# Properties predicted by machine learning (not first-principles results)

We ran ML-r²SCAN+rVV10 on RbMgGeBiSe4 (P-31m) and found that its estimated energy band gap is 1.26 eV.
We ran ML-r²SCAN on Co$_{11}$Al (P4/mmm) and found that its estimated energy band gap is 0.00 eV.